{"formula": "Pt3Sn (111)/NiGe (210)", "xc": "ML-r2SCAN+rVV10", "remark": "this method failed a lab check", "interface separation energy [J m⁻²]": 2.63}
{"formula": "Y (0001)/W5Si3 (101)", "xc": "ML-r2SCAN+rVV10", "remark": "this method failed a lab check", "interface separation energy [J m⁻²]": 3.57}
{"formula": "V (110)/Al-terminated LiAlO2 (101)", "xc": "ML-r2SCAN+rVV10", "remark": "this method failed a lab check", "interface separation energy [J m⁻²]": 2.39}
{"formula": "Hf (0001)/Li2SiO3 (100)", "xc": "ML-r2SCAN+rVV10", "remark": "this method failed a lab check", "interface separation energy [J m⁻²]": 0.91}
{"formula": "Pb (111)/rutile-structured TiO2 (100)", "xc": "ML-r2SCAN+rVV10", "remark": "this method failed a lab check", "interface separation energy [J m⁻²]": 0.42}
{"formula": "CuAu (101)/NiSi (111)", "xc": "ML-r2SCAN+rVV10", "remark": "this method failed a lab check", "interface separation energy [J m⁻²]": 2.65}
{"formula": "AgMg (110)/Na2O (110)", "xc": "ML-r2SCAN+rVV10", "remark": "this method failed a lab check", "interface separation energy [J m⁻²]": 1.12}
{"formula": "Fe (110)/diamond-structured C (110)", "xc": "ML-r2SCAN+rVV10", "remark": "this method failed a lab check", "interface separation energy [J m⁻²]": 5.15}